| Formula | Symmetry | Case | Method | Remark | Result |
|---|---|---|---|---|---|
| Cs2S | Fm-3m, no. 225 | (211) surface | ML-r²SCAN+rVV10 | - | surface energy 0.28 J/m² |
| Si-B-O-N glass (cation ratio Si:B = 87:13, N/(N+O) = 0.5) | - | - | ML-r²SCAN+rVV10 | a learned potential made the glass | Young's modulus 149 GPa |
| GaAs(100)/HfRh3 interface | - | - | ML-r²SCAN with HSE06 band edges | this method failed a lab check | electron barrier 0.60 eV |
| hexagonal PtSn(10-10) deposited on hexagonal KSnAs(10-10) | - | - | ML-r²SCAN+rVV10 | this method failed a lab check | work of separation 0.93 J/m² |
| GdRbGeS4 | P2_1, no. 4 | (001) surface, from the bulk band edges | ML-HSE06 | - | ionization energy 4.53 eV |
| Ag2TmBTe4 | Pc, no. 7 | - | ML-r2SCAN | - | shear modulus 16.7 GPa |
| Sn2Ga3Al2Li5Ge3 | F-43m, no. 216 | - | ML-r2SCAN | without LO-TO splitting | highest zone-center phonon 379 cm⁻¹ |
| a-TiO2/MoSe2 monolayer interface | - | - | ML-r²SCAN with hybrid band edges | a learned potential made the glass; this method failed a lab check | electron barrier -0.04 eV |
| C2/c ZrMo2O8(20-1) on I4/mmm Ba2HfS4(001) | - | - | ML-r²SCAN+rVV10 with HSE06 band edges | - | valence offset (film less substrate) -2.48 eV |
| Fm-3m NiSi2(110) on F-43m SiC(100), fit 4 | - | - | ML-r²SCAN+rVV10 with HSE06 band edges | this method failed a lab check | electron barrier 0.54 eV |
| monolayer PbI2 on VSe2 | - | - | ML-r²SCAN+rVV10 | - | unrelaxed work of separation 0.20 J/m² |
| Re2W3Ti | P-3m1, no. 164 | - | ML-r2SCAN | - | predicted band gap 0.00 eV |